Estimates, from a fitted model

Columns: ML-estimated lattice constant [ångströms]; ML-estimated formation enthalpy [eV/atom]; ML-estimated modulus of rigidity [gigapascals]; ML-estimated Debye temperature [kelvin]; ML-estimated highest phonon frequency [cm⁻¹]
MnSb2Pb3S9 (Pm-3m) | 6.124 -0.45 19 194 356
MgNaP (Fm-3m) | 5.014 -0.77 28 440 326
LiCr1.34Ni0.66O4 (Fd-3m) | 8.18 -2.0 52 517 692
Al2Ir7Yb3 (R-3m) | 5.689 -0.71 70 236 327
Cd4GaTe4Se4 (F-43m) | 8.66 -0.50 16 177 232
Fe23C6 (Fm-3m) | 6.46 0.04 71 407 666
Rb2TeBr4.96Cl1.04 (Fm-3m) | 10.64 -1.2 7.4 134 232
Sm2TaO2 (I4/mmm) | 3.970 -2.4 66 310 391
Ba0.42Ni4Sb10Sn2 (Im-3) | 10.20 -0.25 43 255 220
Ag2B2Ce (I4/mmm) | 3.863 -0.26 47 292 747
GdGeZr (I4_1md) | 4.196 -0.8 48 285 224
RbBaSb (P4/nmm) | 7.02 -0.9 9 140 126
Pd5SSr5 (P-6m2) | 7.12 -0.9 22 210 223
EuGa3O12Rh4 (R32) | 8.19 -1.8 78 451 703
FeHf2Os5P2 (P4/mbm) | 8.60 -0.55 120 312 398
Hg2O7Ta2 pyrochlore | 11.39 -2.1 70 327 865
HfPRh (P-62m) | 6.300 -1.3 100 358 366
MgNNi3 (Pm-3m) | 3.766 -0.29 66 345 576
ClNOs (R-3m) | 4.733 -0.13 41 246 788
Zn2RuH7N (P63/mmc) | 6.059 -0.11 23 362 2199
Rb3Fe2Br9 (P63/mmc) | 7.41 -1.3 7.0 133 253
Ce4MgNi (F-43m) | 14.28 -0.21 16 162 230
As23Ca7Cu44 (Fm-3m) | 9.68 -0.26 29 247 245
SmPd0.4Sb1.6 (P6_3/mmc) | 4.677 -1.0 33 225 175
Ba2NiO6Se (R-3m) | 5.738 -2.1 45 350 793
ScNiTe (F-43m) | 6.037 -0.9 42 297 243
CaKRu4Sb4 (P4/mmm) | 4.683 -0.41 34 233 289
LiMo2O12V3 (R-3c) | 7.04 -2.3 41 444 959
CdCu4Gd (F-43m) | 7.32 -0.22 44 269 255
Re0.9Co0.1 (P6_3/mmc) | 4.879 -0.07 180 405 197
Rb1.94Li0.06TaBr6 (I4/mmm) | 10.07 -1.6 5.2 109 234
TaSe1.82Te0.18 (R3m) | 3.619 -0.9 28 194 282